Machine-learning estimates, not calculations

Cmcm NbB(010)/Cmcm TaB(111) by ML-estimated r2SCAN+rVV10 -> interface separation energy 5.45 J/m2
P63/mmc Tm(0001) on I41/amd WB(001) by ML-estimated r2SCAN+rVV10 -> interface separation energy 3.96 J/m2
Im-3m W(110)/P6_3/mmc AuSn(0001) by ML-estimated r2SCAN+rVV10 -> interface separation energy 3.36 J/m2
film of Y(0001) on GeO2(110) (rutile structure) by ML-estimated r2SCAN+rVV10 (remark: this method failed a lab check: a work of adhesion's change between two substrates) -> work of interfacial separation per unit area 4.61 J/m2
I4/mcm Mo2B(211) on P4/nmm BiOBr(001) by ML-estimated r2SCAN+rVV10 (remark: this method failed a lab check: work of separation) -> interface separation energy 0.66 J/m2
Pm-3m Ti3InN(100)/Fm-3m Cu(111) by ML-estimated r2SCAN+rVV10 -> interface separation energy 2.88 J/m2
P6/mmm NbAu2(10-10)/Fm-3m NaI(100) by ML-estimated r2SCAN+rVV10 (remark: this method failed a lab check: work of separation) -> interface separation energy 1.08 J/m2
Pm-3m PaIr3(111) on Pm-3m HoHg(111) by ML-estimated r2SCAN+rVV10 -> interface separation energy 3.34 J/m2
Al(001) on KMgF3(110) (cubic perovskite structure) by ML-estimated r2SCAN+rVV10 (remark: this method failed a lab check: a work of adhesion's change between two substrates) -> work of interfacial separation per unit area 0.58 J/m2
film of Tl(0001) on YTaO4(−111) (M′-fergusonite structure) by ML-estimated r2SCAN+rVV10 (remark: this method failed a lab check: a work of adhesion's change between two substrates) -> work of interfacial separation per unit area 0.44 J/m2
Pm-3n Cr3Si(100)/I-42d CuPN2(101) by ML-estimated r2SCAN+rVV10 (remark: this method failed a lab check: work of separation) -> interface separation energy 3.47 J/m2
P6_3/mmc Mg(10-10)/R-3m Ti8C5(0001) by ML-estimated r2SCAN+rVV10 -> interface separation energy 3.02 J/m2